Estimated by a model fitted to DFT

formula & theory & remark & work of separation [J/m²] \\
\hline
Pmmn RuB2(001) on I41/amd HfSiO4(110) & estimated r²SCAN+rVV10 & this method failed a lab check: work of separation & 1.5 \\
P6322 Ni3N(10-11) on Fm-3m Na2O(111) & estimated r²SCAN+rVV10 & this method failed a lab check: work of separation & 1.2 \\
I41/amd YSi2(001) on Pm-3m SrHg(111) & estimated r²SCAN+rVV10 & - & 1.6 \\
Ge4As2Te7(0001)/Ba4Sb2O(001) junction & estimated r²SCAN+rVV10 & - & 0.5 \\
B-terminated ZrB2(0001) covered by Ca(111) & estimated r²SCAN+rVV10 & this method has passed no lab check, and failed one on pairs that react & 3.9 \\
Im-3m Mo(100) on I4/mmm KrF2(112) & estimated r²SCAN+rVV10 & this method failed a lab check: work of separation & 5.6 \\
LaPt2(110)/c-BN(110) junction & estimated r²SCAN+rVV10 & this method failed a lab check: work of separation & 1.6 \\
P-31m Ta2N(0001) on P63/mmc Tc(10-10) & estimated r²SCAN+rVV10 & - & 6.3 \\
Pt(110)/Bi(0001) junction & estimated r²SCAN+rVV10 & - & 2.5 \\
SrAl4O7(001)/Ag2O(110) junction & estimated r²SCAN+rVV10 & - & 1.5 \\
Nb3Si2(110)/BaPd(010) junction & estimated r²SCAN+rVV10 & - & 1.7 \\
Fdd2 Y3Ge5(001) on I-42d CuInTe2(001) & estimated r²SCAN+rVV10 & this method failed a lab check: work of separation & 1.3 \\
C2/m TaTe2(20-1) on P4/mbm Hf3Si2(110) & estimated r²SCAN+rVV10 & - & 2.5 \\
Sc-terminated ScB2(0001) covered by Ga(010) & estimated r²SCAN+rVV10 & this method has passed no lab check, and failed one on pairs that react & 2.9 \\
I4/mcm Hf2Si(211) on Pm-3m TiTc(110) & estimated r²SCAN+rVV10 & - & 4.6 \\
Nb2C(100)/BaGeF6(11-20) junction & estimated r²SCAN+rVV10 & this method failed a lab check: work of separation & 1.3 \\
ZrC(110) covered by Al(001) & estimated r²SCAN+rVV10 & this method has passed no lab check, and failed one on pairs that react & 4.1 \\
CsCl(100)/Te(10-10) junction & estimated r²SCAN+rVV10 & - & 0.2 \\
P42/mnm V8N(100) on Pa-3 PdAs2(110) & estimated r²SCAN+rVV10 & - & 3.9 \\
Fm-3m MgO(100) on Cmc21 BaZnF4(010) & estimated r²SCAN+rVV10 & - & 0.4 \\
Pmn21 Cu3PSe4(010) on R-3m KLaS2(10-14) & estimated r²SCAN+rVV10 & - & 0.4 \\
TiAl3(101)/YZn(100) junction & estimated r²SCAN+rVV10 & - & 3.2 \\
In4Te3(010)/Li3Sb(110) junction & estimated r²SCAN+rVV10 & - & 0.5 \\
Ti(10-11)/Pt2Si3(0001) junction & estimated r²SCAN+rVV10 & - & 4.1 \\
IrO2(100)/LuVO4(100) junction & estimated r²SCAN+rVV10 & this method failed a lab check: work of separation & 1 \\
AlInN2(100) [wurtzite (11-20)]/Bi2OS2(001) junction & estimated r²SCAN+rVV10 & - & 1.4 \\
FeNi3(100)/CaZn2As2(0001) junction & estimated r²SCAN+rVV10 & this method failed a lab check: work of separation & 2.4 \\
Ti(10-10)/Li2CN2(101) junction & estimated r²SCAN+rVV10 & this method failed a lab check: work of separation & 1.2 \\
Cu3Al(100)/Nb5N6(10-12) junction & estimated r²SCAN+rVV10 & - & 2.1 \\
Hf(10-11)/LaFeO3(110) junction & estimated r²SCAN+rVV10 & this method failed a lab check: work of separation & 3.4 \\
NdB6(111)/Ag(111) junction & estimated r²SCAN+rVV10 & - & 1.6 \\
ZrSi2(021)/HfRu(110) junction & estimated r²SCAN+rVV10 & - & 3.6 \\